Estimates, from a fitted model

# ML-estimated heat conductivity [W m⁻¹ K⁻¹]; ML-estimated highest Γ-point phonon frequency [cm⁻¹]; ML-estimated ΔH_f [eV/atom]
YZrAs 11.4 223 -1.2
Sc₀.₁₃Ga₀.₈₇N (P6₃mc, No. 186) 16.0 731 -0.9
RbTbCdS₃ (Cmcm, No. 63) 1.34 307 -1.7
Ce₀.₁₅La₀.₈₅B₅.₈₆ 73 1225 -0.55
Re₀.₀₈Ru₀.₉₂ 66 260 0.00
LiBi0.98Dy0.02F4 1.13 480 -2.7
Ag₁.₂Li₀.₈InGaS₄ 1.15 414 -0.8
CrSnTe₃ 1.20 249 -0.31